According to ML-r²SCAN+rVV10, amorphous La66Hf30Si4 oxide (remark: a learned potential made the glass) has a mean bond length of 2.353 Å.
At the ML-r2SCAN level, Ca2ZrNbN4 (P2/m) shows a density of 5.24 g/cm³.